Machine-learning estimates for possibly hypothetical materials (not simulated directly):

We ran ML-r2SCAN+rVV10 on PbSi3O8 in P-3m1 and found that its modulus of rigidity (G) is 65 GPa.